{"compound": "monoclinic calcium zirconium germanide (CaZr₆Ge₅)", "space_group": "C2, #5", "method": "ML-DFT-r2SCAN", "intensity reflection coefficient at 550 nm [%]": 46.7}
{"compound": "Tc5RuSb", "space_group": "P4/mmm", "method": "ML-DFT-r2SCAN", "intensity reflection coefficient at 550 nm [%]": 64.6}
{"compound": "hexagonal Ag₂Al₂Ca₄La₄P₄Pb₃", "space_group": "P6̄m2, #187", "method": "ML-DFT-r2SCAN", "intensity reflection coefficient at 550 nm [%]": 42.6}
{"compound": "tetragonal silver zinc phosphide (Ag₄ZnP₄)", "space_group": "I4/mmm, #139", "method": "ML-DFT-r2SCAN", "intensity reflection coefficient at 550 nm [%]": 41.5}
{"compound": "tetragonal intermetallic BaCa₂Ag₃", "space_group": "P4/mmm, #123", "method": "ML-DFT-r2SCAN", "intensity reflection coefficient at 550 nm [%]": 49.7}
{"compound": "InCuAuMg", "space_group": "Pmmm", "method": "ML-DFT-r2SCAN", "intensity reflection coefficient at 550 nm [%]": 78.8}
{"compound": "Mg3Ga3Mn", "space_group": "P63/m", "method": "ML-DFT-r2SCAN", "intensity reflection coefficient at 550 nm [%]": 69.8}
{"compound": "CaY3Al5Ni3Pd3", "space_group": "Amm2", "method": "ML-DFT-r2SCAN", "intensity reflection coefficient at 550 nm [%]": 52.4}
{"compound": "Nb3Pt4Ge", "space_group": "R-3m", "method": "ML-DFT-r2SCAN", "intensity reflection coefficient at 550 nm [%]": 56.8}
{"compound": "Y5Al2Ga3Sn5", "space_group": "Cm", "method": "ML-DFT-r2SCAN", "intensity reflection coefficient at 550 nm [%]": 56.1}
{"compound": "Pt2Se", "space_group": "Fm-3m", "method": "ML-DFT-r2SCAN", "intensity reflection coefficient at 550 nm [%]": 57.9}
{"compound": "hexagonal praseodymium nickel arsenide (PrNiAs)", "space_group": "P6₃/mmc, #194", "method": "ML-DFT-r2SCAN", "intensity reflection coefficient at 550 nm [%]": 38.5}
{"compound": "cubic FeGa₅Ir₂NbPt₉", "space_group": "P4̄3m, #215", "method": "ML-DFT-r2SCAN", "intensity reflection coefficient at 550 nm [%]": 55.9}
{"compound": "trigonal intermetallic Al₂Ni₁₁SnAu", "space_group": "P3̄m1, #164", "method": "ML-DFT-r2SCAN", "intensity reflection coefficient at 550 nm [%]": 63.4}
{"compound": "orthorhombic calcium magnesium silicide (CaMgSi)", "space_group": "Imm2, #44", "method": "ML-DFT-r2SCAN", "intensity reflection coefficient at 550 nm [%]": 54.4}
{"compound": "tetragonal intermetallic SmAlIn₄Ga₅", "space_group": "P4₂/mmc, #131", "method": "ML-DFT-r2SCAN", "intensity reflection coefficient at 550 nm [%]": 79.5}
{"compound": "tetragonal B₂SbTi₅", "space_group": "I4/mcm, #140", "method": "ML-DFT-r2SCAN", "intensity reflection coefficient at 550 nm [%]": 47.1}
{"compound": "VNb5Cr4", "space_group": "P4/mmm", "method": "ML-DFT-r2SCAN", "intensity reflection coefficient at 550 nm [%]": 58.0}
{"compound": "orthorhombic lanthanum magnesium antimonide (La₆Mg₅Sb)", "space_group": "Cmmm, #65", "method": "ML-DFT-r2SCAN", "intensity reflection coefficient at 550 nm [%]": 57.7}
{"compound": "monoclinic titanium niobium carbide (Ti₅NbC₅)", "space_group": "C2/m, #12", "method": "ML-DFT-r2SCAN", "intensity reflection coefficient at 550 nm [%]": 47.1}
{"compound": "tetragonal ordered Ho₂Al₀.₅In₀.₅Ir", "space_group": "P4/mmm, #123", "method": "ML-DFT-r2SCAN", "intensity reflection coefficient at 550 nm [%]": 39.9}
{"compound": "Sr4AgZn3", "space_group": "Pmm2", "method": "ML-DFT-r2SCAN", "intensity reflection coefficient at 550 nm [%]": 66.2}
{"compound": "tetragonal intermetallic CaRhPd₂", "space_group": "P4̄2₁m, #113", "method": "ML-DFT-r2SCAN", "intensity reflection coefficient at 550 nm [%]": 57.1}
{"compound": "Ca2Y4Mg2FeIr3", "space_group": "P4/mmm", "method": "ML-DFT-r2SCAN", "intensity reflection coefficient at 550 nm [%]": 48.9}